Rough figures, taken from calculations and perturbed at random

| Crystal | Space group | System | Theory | Remark | Result |
|---|---|---|---|---|---|
| h-BN | P63/mmc | O on N's site next to a vacancy of N | approximate hybrid DFT (HSE06) | O_N–v_N(+1) has rearranged away from the named sites; O_N–v_N can rearrange into a lower defect | binding energy (positive if they attract) (Fermi level at the conduction band's bottom) -2.13 eV |
| alpha-quartz GeO2 | P3121 | Hf on Ge's site next to a vacancy of Ge | approximate hybrid DFT (HSE06) | v_Ge can rearrange into a lower defect | binding energy (positive if they attract) (between neutral defects) 1.39 eV |
| cubic scandium oxide | Ia-3 | nearest-neighbor Si(Sc)–v(O) pair | approximate hybrid DFT (HSE06) | - | binding energy (positive if they attract) (Si_Sc(-1) + v_O(0) → Si_Sc–v_O(-1)) 0.94 eV |
| monoclinic zirconia | - | nearest-neighbor Ga(Zr)–La(Zr) pair | approximate hybrid DFT (HSE06) | the host may rearrange around Ga_Zr–La_Zr(0) | binding energy (positive if they attract) (between neutral defects) 2.21 eV |